Machine-learning estimates

Calculations on RhTa11N12 (C2) with ML-DFT-r2SCAN yield an interband part of Im ε(ω) at a photon energy of 1 eV of 39.3.
With ML-DFT-r2SCAN, we obtain for NbFeCoGa (P3m1) an interband part of Im ε(ω) at a photon energy of 1 eV of 29.4.